formula & theory & remark & predicted Tauc gap [eV] \\
\hline
a-Te–Si–Zr–O (20.3 at.% Te, 8.7 at.% Si, 4.3 at.% Zr and 66.7 at.% O) & ML-r²SCAN with HSE06's shift & a learned potential made the glass; this method failed a lab check & 3.8 \\
a-Ta–Zn–Ti–W–O (10.8 at.% Ta, 10.8 at.% Zn, 8.1 at.% Ti, 4.1 at.% W and 66.2 at.% O) & ML-r²SCAN with HSE06's shift & a learned potential made the glass; this method failed a lab check & 4.2 \\
a-GeSbSeS (atomic ratio Ge:Sb:Se:S = 17:23:53:7) & ML-r²SCAN with HSE06's shift & a learned potential made the glass; this method failed a lab check & 1.5 \\
a-Ti–Pb–Zr–O (15.6 at.% Ti, 11.1 at.% Pb, 10.4 at.% Zr and 63 at.% O) & ML-r²SCAN with HSE06's shift & a learned potential made the glass; this method failed a lab check & 3.7 \\
a-Si–Sr–O–N (34.69 at.% Si, 0.71 at.% Sr, 53.62 at.% O and 10.98 at.% N) & ML-r²SCAN with HSE06's shift & a learned potential made the glass; this method failed a lab check & 5.9 \\
amorphous B50Si40Al10 oxynitride with 16% N & ML-r²SCAN with HSE06's shift & a learned potential made the glass; this method failed a lab check & 5.9 \\
a-AgTeS (atomic ratio Ag:Te:S = 6:11:83) & ML-r²SCAN with HSE06's shift & a learned potential made the glass; this method failed a lab check & 1.3 \\
a-Si–Ca–B–O–N (25.9 at.% Si, 14 at.% Ca, 3.9 at.% B, 25.3 at.% O and 30.9 at.% N) & ML-r²SCAN with HSE06's shift & a learned potential made the glass; this method failed a lab check & 4.9 \\
a-Hf–Al–Si–O–N (21.2 at.% Hf, 15.1 at.% Al, 4.5 at.% Si, 29.6 at.% O and 29.6 at.% N) & ML-r²SCAN with HSE06's shift & a learned potential made the glass; this method failed a lab check & 3.7 \\
amorphous Hf49Si30Mg11Al10 oxide & ML-r²SCAN with HSE06's shift & a learned potential made the glass; this method failed a lab check & 5.9 \\
amorphous Si67Y23Al10 oxide & ML-r²SCAN with HSE06's shift & a learned potential made the glass; this method failed a lab check & 6.6 \\
amorphous Al51Ta28Hf17Si4 oxide & ML-r²SCAN with HSE06's shift & a learned potential made the glass; this method failed a lab check & 5.0 \\
a-Si–K–O–N (28.8 at.% Si, 11.7 at.% K, 51.8 at.% O and 7.7 at.% N) & ML-r²SCAN with HSE06's shift & a learned potential made the glass; this method failed a lab check & 5.6 \\
a-Al–B–La–Zr–O (11.5 at.% Al, 11.2 at.% B, 8.1 at.% La, 7.7 at.% Zr and 61.5 at.% O) & ML-r²SCAN with HSE06's shift & a learned potential made the glass; this method failed a lab check & 5.7 \\
a-Al–Si–Hf–O (19 at.% Al, 13.9 at.% Si, 3.6 at.% Hf and 63.5 at.% O) & ML-r²SCAN with HSE06's shift & a learned potential made the glass; this method failed a lab check & 6.2 \\
a-GeAsTeS (atomic ratio Ge:As:Te:S = 15:45:13:27) & ML-r²SCAN with HSE06's shift & a learned potential made the glass; this method failed a lab check & 1.1 \\
a-Al–Si–O–N (34.8 at.% Al, 7.6 at.% Si, 37.4 at.% O and 20.1 at.% N) & ML-r²SCAN with HSE06's shift & a learned potential made the glass; this method failed a lab check & 4.8 \\
a-Ta–La–Al–O (15.8 at.% Ta, 14.5 at.% La, 3.4 at.% Al and 66.3 at.% O) & ML-r²SCAN with HSE06's shift & a learned potential made the glass; this method failed a lab check & 5.1 \\
a-Te–Hf–O–N (25.3 at.% Te, 9.4 at.% Hf, 57.5 at.% O and 7.8 at.% N) & ML-r²SCAN with HSE06's shift & a learned potential made the glass; this method failed a lab check & 3.4 \\
amorphous As3Se97 & ML-r²SCAN with HSE06's shift & a learned potential made the glass; this method failed a lab check & 1.5 \\
amorphous K69Si19B6P6 oxide & ML-r²SCAN with HSE06's shift & a learned potential made the glass; this method failed a lab check & 4.6 \\
amorphous Ta74Si18Sn4N4 oxide & ML-r²SCAN with HSE06's shift & a learned potential made the glass; this method failed a lab check & 4.7 \\
a-W–Nb–Si–O (15.2 at.% W, 10.1 at.% Nb, 1.3 at.% Si and 73.4 at.% O) & ML-r²SCAN with HSE06's shift & a learned potential made the glass; this method failed a lab check & 4.0 \\
amorphous Si91Ca9 oxynitride with 43% N & ML-r²SCAN with HSE06's shift & a learned potential made the glass; this method failed a lab check & 5.2 \\